{"formula": "BiGeSe4", "sg": "P21/c", "xc": "ML-r2SCAN+rVV10", "mean electron effective mass [m_e]": 0.6}
{"formula": "Li2PuRb2Se4", "sg": "C2/m, #12", "xc": "ML-r²SCAN", "mean electron effective mass [m_e]": 9}
{"formula": "AgF6Sb", "sg": "R-3, #148", "xc": "ML-r²SCAN", "mean electron effective mass [m_e]": 0.6}
{"formula": "Ga2Ge2S13ScY3", "sg": "Cm, #8", "xc": "ML-r2SCAN+rVV10", "mean electron effective mass [m_e]": 1.4}
{"formula": "AsLiMnO4", "sg": "C2, #5", "xc": "ML-r2SCAN+U", "mean electron effective mass [m_e]": 0.5}
{"formula": "C4H18SrCl2O8", "sg": "C2/c", "xc": "ML-r2SCAN+rVV10", "mean electron effective mass [m_e]": 0.7}
{"formula": "F4PdPt", "sg": "I4/mcm, #140", "xc": "ML-r²SCAN", "mean electron effective mass [m_e]": 2.4}
{"formula": "Ca2GeN4S", "sg": "Pmn2_1, #31", "xc": "ML-r2SCAN, without spin-orbit coupling, over all directions", "mean electron effective mass [m_e]": 0.6}
{"formula": "CO7Ta2", "sg": "P2_1/c, #14", "xc": "ML-r2SCAN+rVV10", "mean electron effective mass [m_e]": 1.0}
{"formula": "Ag2BeGeS4", "sg": "I-42m, #121", "xc": "ML-r2SCAN, without spin-orbit coupling, over all directions", "mean electron effective mass [m_e]": 0.27}
{"formula": "C12H11NO2S", "sg": "P-1", "xc": "ML-r2SCAN+rVV10", "mean electron effective mass [m_e]": 6}
{"formula": "La2(Se2O4)3·6H2O", "sg": "P2_1/c, #14", "xc": "ML-r2SCAN+rVV10", "mean electron effective mass [m_e]": 9}
{"formula": "I22H27Cl2NNi", "sg": "C2", "xc": "ML-r2SCAN+rVV10", "mean electron effective mass [m_e]": 5}
{"formula": "KMnP2O7", "sg": "P21/c", "xc": "ML-r2SCAN+U", "mean electron effective mass [m_e]": 4}
{"formula": "CrFK3O4", "sg": "P-43m, #215", "xc": "ML-r²SCAN", "mean electron effective mass [m_e]": 9}
{"formula": "Cd3Se4Sn", "sg": "P-43m, #215", "xc": "ML-r2SCAN+rVV10", "mean electron effective mass [m_e]": 0.3}